# Output of a DFT surrogate for materials that may not exist (not first-principles results)

Compound & Space group & Theory & Electron mass m* in the basal (ab) plane [m0] \\
\hline
K2SeBr6 & P-31m & ML-r2SCAN+rVV10 & 0.76 \\
GeK2S4Zn & I-42m & ML-r2SCAN+rVV10 & 0.62 \\
K2Mg2Na4O5 & P42/mnm & ML-r2SCAN+U & 0.45 \\
Ge6O9Sb4Sr3 & P3 & ML-DFT-r2SCAN & 0.38 \\
NaPuSeP & R3m & ML-DFT-r2SCAN & 8.9 \\
CdRb2S4Sn & I-4 & ML-r2SCAN+rVV10 & 0.35 \\
Ce2N2Se & I4/mmm & ML-DFT-r2SCAN & 12.2 \\
CFKMgO3 & P-62m & ML-DFT-r2SCAN & 0.61 \\
AsS3Y & R-3 & ML-r2SCAN+rVV10 & 0.77 \\
LiMgCl3 & P63/mmc & ML-r2SCAN+rVV10 & 0.42 \\
NiO8Tc2 & P-3m1 & ML-r2SCAN+rVV10 & 4.3 \\
CaS13Te6 & R-3 & ML-r2SCAN+U & 0.75 \\
Br6CrTl3 & R-3c & ML-r2SCAN+U+rVV10 & 3.0 \\
K3Zn2H7 & I4/mmm & ML-DFT-r2SCAN & 0.53 \\
RbFeSb3Se6 & P42/mmc & ML-DFT-r2SCAN & 0.78 \\
BaIMgSb & I-4 & ML-r2SCAN+rVV10 & 0.37 \\
K6PSb & P-6m2 & ML-r2SCAN+rVV10 & 0.202 \\
MoO9Sc2Sr3 & P-3m1 & ML-DFT-r2SCAN & 1.27 \\
AsBr2Ca3Cl & P4/mmm & ML-r2SCAN+rVV10 & 0.55 \\
Ca3MoO6 & R-3c & ML-r2SCAN+U & 2.78 \\
Br2F4PdRb2 & I4/mmm & ML-r2SCAN+U+rVV10 & 1.64 \\
Ba3O16Pt6Sr & P4/mcc & ML-DFT-r2SCAN & 2.01 \\
Ba10S3Se5Te2 & R-3m & ML-r2SCAN+rVV10 & 0.48 \\
Ba2Na2CoO2Se2 & I4/mmm & ML-DFT-r2SCAN & 4.8 \\